Formula & Functional & Remark & Formation energy [eV/atom] \\
\hline
amorphous Si63B26Ca11 oxide & ML-r2SCAN+rVV10 & a learned potential made the glass & -2.90 \\